Rough figures, taken from calculations and perturbed at random

monoclinic HfO2 (space group P21/c), vacancy on the Hf sublattice and F at a site normally held by O on neighbouring sites / approximate HSE06 (remark: the host may rearrange around F_O–v_Hf(+1); the host may rearrange around F_O–v_Hf(0)) / depth of the +1/0 level below the CBM 4.45 eV